Output of a DFT surrogate for possibly hypothetical materials (not calculations)

ML-r2SCAN+rVV10 run on BL La2SnI2 (SG #166) (remark: this method failed a lab check) finished: work of separation = 0.203 J/m²
ML-r2SCAN+rVV10 run on bilayer HfGeTe4 (remark: this method failed a lab check) finished: work of separation = 0.345 J/m²
ML-r2SCAN+rVV10 run on 2L-InI3 (remark: this method failed a lab check) finished: work of separation = 0.185 J/m²
ML-r2SCAN+rVV10 run on 2L-SiP2S6 (remark: this method failed a lab check) finished: work of separation = 0.259 J/m²
ML-r2SCAN+rVV10 run on bilayer MnSb2F12 (remark: this method failed a lab check) finished: work of separation = 0.279 J/m²
ML-r2SCAN+rVV10 run on 2L-MnF4 (remark: this method failed a lab check) finished: work of separation = 0.275 J/m²
ML-r2SCAN+rVV10 run on 2L-FeO(OH) (remark: this method failed a lab check) finished: work of separation = 0.912 J/m²
ML-r2SCAN+rVV10 run on 2L-ThTe2 (remark: this method failed a lab check) finished: work of separation = 0.255 J/m²
ML-r2SCAN+rVV10 run on 2L-Mg(OH)2 (remark: this method failed a lab check) finished: work of separation = 0.553 J/m²
ML-r2SCAN+rVV10 run on two-layer 1T-Th2CS2 (remark: this method failed a lab check) finished: work of separation = 0.337 J/m²
ML-r2SCAN+rVV10 run on bilayer ZnTi4H2O4(H2O)2 (remark: this method failed a lab check) finished: work of separation = 0.490 J/m²
ML-r2SCAN+rVV10 run on 2L-MoMnSeO6 (remark: this method failed a lab check) finished: work of separation = 0.473 J/m²
ML-r2SCAN+rVV10 run on 2L-CrPSe4 (remark: this method failed a lab check) finished: work of separation = 0.266 J/m²
ML-r2SCAN+rVV10 run on 2L-NbOsTe4 (remark: this method failed a lab check) finished: work of separation = 0.374 J/m²
ML-r2SCAN+rVV10 run on bilayer NbTe2 (remark: this method failed a lab check) finished: work of separation = 0.452 J/m²
ML-r2SCAN+rVV10 run on 2L-SnBi2S4 (remark: this method failed a lab check) finished: work of separation = 0.280 J/m²